# ML estimates for possibly hypothetical materials

[ML-HSE06+D3] Ge3Sb2O8F2 (space group P21/c): predicted band gap = 4.6 eV